Surrogate-model predictions

At the surrogate r²SCAN+rVV10 level, a film of cubic RbCaF3 (110) on cubic SiGe (110) shows a work of separation of 0.96 J/m².
At the surrogate r²SCAN+rVV10 level, rhombohedral oxyfluoride-structured YOF (0001) with a Pb (001) overlayer (remark: this method failed a lab check: a work of adhesion's change between two substrates) shows a work of separation of 0.32 J/m².